R-3m TlErS2(0001) on P63mc ZnO(0001)A / ML-r2SCAN+rVV10 with HSE06 band edges (remark: 4f levels left out) / valence band discontinuity ΔEv (positive if higher in TlErS₂) 2.3 eV
rhombohedral In₅Cl₉ (10-11)/orthorhombic Bi₂SiO₅ (100) interface / ML-r2SCAN+rVV10 with HSE06 band edges / valence band discontinuity ΔEv (positive if higher in In₅Cl₉) 0.8 eV
cubic Rb₂O (100)/tetragonal HfO₂ (001) interface / ML-r2SCAN+rVV10 with HSE06 band edges / valence band discontinuity ΔEv (positive if higher in Rb₂O) 5.1 eV
Fm-3m SrF2(110) on P212121 BaGeO3(001) / ML-r2SCAN+rVV10 with HSE06 band edges / valence band discontinuity ΔEv (positive if higher in SrF₂) -2.3 eV
Immm Li2PdO2(001) on Fd-3m Si(100) / ML-r2SCAN+rVV10 with HSE06 band edges / valence band discontinuity ΔEv (positive if higher in Li₂PdO₂) -1.6 eV
tetragonal Cu₂CdSiTe₄ (001)/rhombohedral MgTiO₃ (01-12) interface / ML-r2SCAN+rVV10 with HSE06 band edges / valence band discontinuity ΔEv (positive if higher in Cu₂CdSiTe₄) 3.2 eV
rhombohedral NaYS₂ (10-14)/hexagonal LaSeF (0001) interface / ML-r2SCAN+rVV10 with HSE06 band edges / valence band discontinuity ΔEv (positive if higher in NaYS₂) -0.6 eV
trigonal Ag₂BaS₂ (0001)/orthorhombic SrBi₂Ta₂O₉ (100) interface / ML-r2SCAN+rVV10 with HSE06 band edges / valence band discontinuity ΔEv (positive if higher in Ag₂BaS₂) 2.2 eV
cubic CsAu (110)/trigonal SrMg₂N₂ (0001) interface, coincidence cell 2 / ML-r2SCAN+rVV10 with HSE06 band edges / valence band discontinuity ΔEv (positive if higher in CsAu) 0.0 eV
cubic RbBr (100)/AlNbO₄ (11-1) (P2/c) interface / ML-r2SCAN+rVV10 with HSE06 band edges / valence band discontinuity ΔEv (positive if higher in RbBr) 1.0 eV
R-3 ZnGeO3(0001) on F-43m InAs(111)A / ML-r2SCAN+rVV10 with HSE06 band edges / valence band discontinuity ΔEv (positive if higher in ZnGeO₃) -3.2 eV
hexagonal NaO (10-10)/SiC (100) (F-43m) interface / ML-r2SCAN+rVV10 with HSE06 band edges / valence band discontinuity ΔEv (positive if higher in NaO) -1.1 eV
pyrochlore La₂Zr₂O₇ (110)/rhombohedral GaF₃ (10-14) interface / ML-r2SCAN+rVV10 with HSE06 band edges / valence band discontinuity ΔEv (positive if higher in La₂Zr₂O₇) 3.7 eV
rhombohedral CaSnF₆ (01-12)/cubic C (110) interface, coincidence cell 2 / ML-r2SCAN+rVV10 with HSE06 band edges / valence band discontinuity ΔEv (positive if higher in CaSnF₆) -4.4 eV
monoclinic Cu₂SiS₃ (010)/PbFCl-type LaSF (001) interface / ML-r2SCAN+rVV10 with HSE06 band edges / valence band discontinuity ΔEv (positive if higher in Cu₂SiS₃) 1.6 eV
hexagonal AgCoO₂ (10-10)/monoclinic As₂Te₃ (201) interface / ML-r2SCAN+rVV10 with HSE06 band edges / valence band discontinuity ΔEv (positive if higher in AgCoO₂) -1.2 eV